Values estimated by a neural network for known or invented materials.

ML-r²SCAN gives Ag₁₀Zn in #12 an interband ε2 at 2 eV of 0.92.
ML-r²SCAN gives ScIn2Ga in P4/mmm an interband ε2 at 2 eV of 32.2.
ML-r²SCAN gives Ti₂Te in #139 an interband ε2 at 2 eV of 20.1.
ML-r²SCAN predicts that Y₂₆AlAg₅Ru₄ in #119 has an interband ε2 at 2 eV of 18.5.
ML-r²SCAN gives SrPt2Al2 in I4/mmm an interband ε2 at 2 eV of 11.4.
ML-r²SCAN gives Mg₇Ga₅ in #12 an interband ε2 at 2 eV of 20.6.
ML-r²SCAN predicts that Pd₉Pt₂Bi in #123 has an interband ε2 at 2 eV of 20.8.
ML-r²SCAN predicts that La₃Ru₈Bi₈ in #123 has an interband ε2 at 2 eV of 19.0.
ML-r²SCAN gives Sc6Si2S3Se in C2/m an interband ε2 at 2 eV of 11.7.
ML-r²SCAN gives RhInSn in #62 an interband ε2 at 2 eV of 11.7.
ML-r²SCAN predicts that Mo₄Au₂CN in #164 has an interband ε2 at 2 eV of 24.6.
ML-r²SCAN predicts that Ag₄AuGa₄ in #139 has an interband ε2 at 2 eV of 20.5.